Compound & Space group & Functional & Remark & Predicted E_gap [eV] \\
\hline
tetragonal In2La4O4Te3 & I4/mmm, #139 & ML-GW (G0W0 from r2SCAN) & - & 1.08 \\
triclinic BLiO3Zn & P-1, #2 & ML-hybrid DFT (HSE06) & - & 5.49 \\
rhombohedral AmTe2Tl & R-3m, #166 & ML-hybrid DFT (HSE06) & - & 0.00 \\
monoclinic B3Ge2Mg6 & C2/m, #12 & ML-hybrid DFT (HSE06) & - & 0.00 \\
triclinic CuFFeH2O3 & P1, #1 & ML-hybrid DFT (HSE06) & - & 3.57 \\
triclinic O34Ra9Se7V2 & P-1, #2 & ML-hybrid DFT (HSE06) & - & 4.13 \\
tetragonal N5Nb2Pr3Se2 & I4/mmm, #139 & ML-hybrid DFT (HSE06) & 4f levels left out & 0.38 \\
hexagonal C4MgSi4 & P-6m2, #187 & ML-hybrid DFT (HSE06) & - & 1.64 \\
Na4Ca2TiAs4 & Cc & ML-hybrid DFT (HSE06) & - & 1.76 \\
monoclinic AgFeSb & C2/m, #12 & ML-hybrid DFT (HSE06) & - & 0.00 \\
orthorhombic AgNbO4Pd & Imma, #74 & ML-hybrid DFT (HSE06) & - & 1.80 \\
Cs3K3SrCl8 & C2 & ML-hybrid DFT (HSE06) & - & 6.31 \\
monoclinic Br3CsZn & C2/c, #15 & ML-GW (G0W0 from r2SCAN) & - & 6.10 \\
Ca2Ir2RhO8 & P21/c & ML-hybrid DFT (HSE06) & - & 0.46 \\
orthorhombic Ga4O7Sr & Pba2, #32 & ML-hybrid DFT (HSE06) & - & 4.56 \\
rhombohedral Er2O15Se4 & R-3, #148 & ML-evGW0 & 4f levels left out & 7.99 \\
BaCuSbF6 & P42nm & ML-hybrid DFT (HSE06) & - & 2.92 \\
tetragonal FeSbTe4 & P-421m, #113 & ML-hybrid DFT (HSE06) & - & 0.00 \\
MnZnSi & R-3m & ML-hybrid DFT (HSE06) & - & 0.00 \\
orthorhombic AsS3Sc & Cmc21, #36 & ML-hybrid DFT (HSE06) & - & 1.61 \\
orthorhombic CaNb2O4 & Pbcm, #57 & ML-hybrid DFT (HSE06) & - & 2.04 \\
MgTa2O6 & Pmma & ML-hybrid DFT (HSE06) & - & 4.19 \\
cubic Ba3CaO4 & Pm-3m, #221 & ML-GW (G0W0 from r2SCAN) & - & 3.88 \\
LiIn2Al2As3Te2 & I-4m2 & ML-hybrid DFT (HSE06) & - & 1.64 \\
monoclinic GaN3Na2 & C2/c, #15 & ML-hybrid DFT (HSE06) & - & 2.26 \\
Mg5Sn3Si2As10 & I-4 & ML-hybrid DFT (HSE06) & - & 1.76 \\
Y3Zr2Ti21Bi30N2 & P4mm & ML-hybrid DFT (HSE06) & - & 0.00 \\
triclinic B12FeO54S11 & P1, #1 & ML-hybrid DFT (HSE06) & - & 2.26 \\
Sr2Re2Se2O15 & Pmc21 & ML-hybrid DFT (HSE06) & - & 4.49 \\
orthorhombic Na3O4V & Cmce, #64 & ML-hybrid DFT (HSE06) & - & 5.61 \\
hexagonal GeTe35Ti36 & P-6m2, #187 & ML-hybrid DFT (HSE06) & - & 0.00 \\
monoclinic Cd3I3InSe6Tl2 & P2/m, #10 & ML-hybrid DFT (HSE06) & - & 1.23 \\